{"formula": "Zr2ZnAl2", "sg": "C2/m, no. 12", "xc": "ML-r²SCAN", "direction-averaged coefficient of linear thermal expansion (CLTE) at 300 K [ppm/K]": 9.2}
{"formula": "C14H26N4O8S", "sg": "P1, no. 1", "xc": "ML-r2SCAN+rVV10, quasi-harmonic to first order", "αV/3 at 300 K (r2SCAN) [ppm/K]": 21.9}
{"formula": "Cu4SiS5", "sg": "I-4, no. 82", "xc": "ML-r²SCAN", "direction-averaged coefficient of linear thermal expansion (CLTE) at 300 K [ppm/K]": 10.3}
{"formula": "BS", "sg": "I4/m, no. 87", "xc": "ML-r2SCAN, quasi-harmonic to first order", "αV/3 at 300 K (r2SCAN) [ppm/K]": 7.1}
{"formula": "ZrTa6FeMoAs3", "sg": "P-62m, no. 189", "xc": "ML-r²SCAN", "direction-averaged coefficient of linear thermal expansion (CLTE) at 300 K [ppm/K]": 7.1}
{"formula": "CrNb9O7", "sg": "P4/mmm, no. 123", "xc": "ML-r2SCAN, quasi-harmonic to first order", "αV/3 at 300 K (r2SCAN) [ppm/K]": 6.4}
{"formula": "Pt2Si", "sg": "I4/mmm, no. 139", "xc": "ML-r2SCAN, quasi-harmonic to first order", "αV/3 at 300 K (r2SCAN) [ppm/K]": 8.3}
{"formula": "Y8Mn3In3Fe7Co9", "sg": "Pmmn, no. 59", "xc": "ML-r2SCAN, quasi-harmonic to first order", "αV/3 at 300 K (r2SCAN) [ppm/K]": 11.5}
{"formula": "HfMg8Zr3O16", "sg": "P21, no. 4", "xc": "ML-r2SCAN+rVV10, quasi-harmonic to first order", "αV/3 at 300 K (r2SCAN) [ppm/K]": 8.5}
{"formula": "CeZr3O8", "sg": "P1, no. 1", "xc": "ML-r²SCAN", "direction-averaged coefficient of linear thermal expansion (CLTE) at 300 K [ppm/K]": 8.1}
{"formula": "LaMg3Ga4", "sg": "Cmmm, no. 65", "xc": "ML-r2SCAN, quasi-harmonic to first order", "αV/3 at 300 K (r2SCAN) [ppm/K]": 18.6}
{"formula": "Rh2Pd9", "sg": "P21/c", "xc": "ML-r2SCAN, quasi-harmonic to first order", "αV/3 at 300 K (r2SCAN) [ppm/K]": 11.6}
{"formula": "Ba4Rh3", "sg": "P2/c, no. 13", "xc": "ML-r²SCAN", "direction-averaged coefficient of linear thermal expansion (CLTE) at 300 K [ppm/K]": 14.9}
{"formula": "PmYU2P4", "sg": "P2/m", "xc": "ML-r2SCAN, quasi-harmonic to first order", "αV/3 at 300 K (r2SCAN) [ppm/K]": 8.3}
{"formula": "Ca2Zn3Ge3TeO14", "sg": "Pmma", "xc": "ML-r²SCAN", "direction-averaged coefficient of linear thermal expansion (CLTE) at 300 K [ppm/K]": 6.3}
{"formula": "BaCuU2O7", "sg": "Ama2, no. 40", "xc": "ML-r²SCAN", "direction-averaged coefficient of linear thermal expansion (CLTE) at 300 K [ppm/K]": 7.3}